Estimated by a model fitted to DFT

ML-predicted HSE06 predicts that C on O's site next to Nb on Al's site in θ-Al2O3 (remark: shallow levels aren't counted) has a position of the +2/+1 level above the VBM of 2 eV.
ML-HSE06 gives a nearest-neighbor pair of Re in place of one In atom and substitutional Ga on the O sublattice in bixbyite In2O3 a binding energy (Fermi level at the host's own trapped hole's level) of -4.33 eV.
estimated HSE06 gives the first-neighbour pair formed by a vacant Si site and a single Sr atom replacing Si in 4H-SiC (P63mc) a reaction energy gain for Sr_Si(0) + v_Si(0) → Sr_Si–v_Si(0) of 2.65 eV.
estimated r2SCAN gives the Pt interstitial with charge +2 in wurtzite BeO a migration energy of 1.5 eV.
ML-predicted HSE06 predicts that substitutional Hf on the Si site next to substitutional Y on the Si site in alpha-quartz SiO2 has a binding energy (positive if they attract) (Hf_Si(0) + Y_Si(-1) → Hf_Si–Y_Si(-1)) of -0.07 eV.
surrogate HSE06 gives a nearest-neighbor pair of an extra, interstitial O atom and a Li interstitial in HfZrO4 (Pc) (an ordered alloy) a binding energy (positive if they attract) (between neutral defects) of 2.86 eV.
ML-HSE06 gives C substituting for Se and the Ta-on-W substitution on neighbouring sites in bulk 2H-WSe2 an energy gain upon C_Se(0) + Ta_W(-1) → C_Se–Ta_W(-1) of 0.02 eV.
ML-HSE06 gives the nearest-neighbour pair of the Mn-on-Hf substitution and the Be_i defect in monoclinic HfO2 (remark: shallow levels aren't counted) a thermodynamic -1/-3 level above the valence band of 5.19 eV.
estimated HSE06 predicts that a Br_O substitution paired with fluorine in place of one oxygen atom in quartz-type GeO2 has a binding energy of the pair in charge state +2 of -0.31 eV.
ML-estimated r2SCAN gives Hf atom at an interstitial site, q = 0 in GaP (zinc-blende) a migration barrier of 1.55 eV.
surrogate HSE06 gives one Li atom in place of a host Ga atom paired with Ca at a site normally held by Zn at nearest-neighbour distance in InGaZnO4 (P2/m) (an ordered alloy) (remark: shallow levels aren't counted) a 0/-1 level relative to the VBM of 0.88 eV.
estimated r2SCAN gives interstitial Au atoms carrying total charge -1 in TiO2 (I41/amd) (anatase) a migration barrier of 1.05 eV.
ML-r2SCAN gives Be_Zr with a neighbouring V_Zr in charge state -6 in monoclinic ZrO2 a rate-limiting migration barrier of 1.88 eV.
surrogate HSE06 predicts that a vacant nitrogen site beside an Y_Ga substitution in wurtzite GaN (P63mc) (remark: shallow levels aren't counted) has a position of the +2/+1 level above the VBM of 0.49 eV.
estimated HSE06 gives an extra O atom between lattice sites immediately neighbouring the Co_i defect in C-type Y2O3 a pair binding energy (Co_i(+1) + O_i(0) → Co_i–O_i(+1)) of 1.42 eV.
ML-HSE06 gives the Fe_i defect immediately neighbouring the P_Si substitutional defect in diamond cubic Si (Fd-3m) an energy gain upon P_Si(+1) + Fe_i(0) + e⁻ → P_Si–Fe_i(0) of 0.01 eV.
ML-predicted HSE06 predicts that a Cl atom at an interstitial site beside N at an O site in zircon-type ZrSiO4 (remark: shallow levels aren't counted) has a (+1/0) level measured from the valence band maximum of 1.87 eV.
ML-predicted HSE06 gives Te on Ge's site next to interstitial vanadium (V, which isn't a vacancy) in diamond-cubic Ge (Fd-3m) (remark: shallow levels aren't counted) an Ec − ε(+/2+) of 0.37 eV.
ML-estimated r2SCAN gives Ga migration by the interstitial mechanism in ZnS (F-43m) (zinc-blende, charge +1) a migration energy of 1.01 eV.
ML-HSE06 gives the first-neighbour pair formed by the Cu interstitial and Ni at a site normally held by Ce in ceria (CeO2) a charge-conserving binding energy for Ni_Ce(-2) + Cu_i(+1) → Ni_Ce–Cu_i(-1) of 1.29 eV.
ML-estimated HSE06 gives one Nb atom in place of a host Al atom adjacent to an interstitial N atom in wurtzite AlN a binding energy for E_F pinned at the conduction band's bottom of 1.44 eV.
ML-estimated HSE06 predicts that F on Ge's site next to Zn on Si's site in zinc-blende SiGe (an ordered alloy) has a charge-neutral pair binding energy of 3.01 eV.
ML-predicted HSE06 gives one Fe atom in place of a host Ti atom in the first coordination shell of Fe substituting for Ti in tetragonal SrTiO3 (remark: shallow levels aren't counted) a ε(-2/-3) above the valence band maximum of 3.25 eV.
ML-predicted HSE06 gives interstitial hydrogen beside a strontium atom occupying a tungsten site in 2H-WS2 (P63/mmc) a binding energy (positive if they attract) (Sr_W(-1) + H_i(+1) → Sr_W–H_i(0)) of 1.34 eV.
ML-estimated HSE06 gives Cu substituting for Ga next to a Ti_Ga substitution in cubic GaSb (remark: shallow levels aren't counted) a CBM-referenced depth of ε(0/-1) of 0.71 eV.
ML-predicted HSE06 predicts that phosphorus substituting for tin next to a missing tin atom in litharge-type SnO (remark: shallow levels aren't counted) has a position of the 0/-1 level above the VBM of 0.04 eV.
estimated HSE06 gives La on Zn's site next to interstitial Cu in zinc-blende ZnSe (remark: shallow levels aren't counted) a ε(+2/0) above the valence band maximum of 1.89 eV.
estimated HSE06 gives Mn at a site normally held by Ga paired with the O interstitial at nearest-neighbour distance in beta-Ga2O3 a binding energy associated with Mn_Ga(0) + O_i(0) → Mn_Ga–O_i(0) of 0.52 eV.
ML-predicted HSE06 gives N on As's site next to Na on Ga's site in zinc-blende GaAs a binding energy for all-neutral constituents of 0.96 eV.
ML-r2SCAN gives Bi_C bound to a nearest-neighbour C vacancy [-2] in diamond a rate-limiting migration barrier of 9.5 eV.
surrogate HSE06 predicts that Ge on La's site next to interstitial Cu in hexagonal La2O3 (remark: shallow levels aren't counted) has a thermodynamic +3/+2 level above the valence band of 1.87 eV.
ML-estimated HSE06 predicts that a complex of F at an O site and substitutional Te on the O sublattice in rutile SnO2 (remark: shallow levels aren't counted) has a transition level above valence band (+5/+3) of 0.37 eV.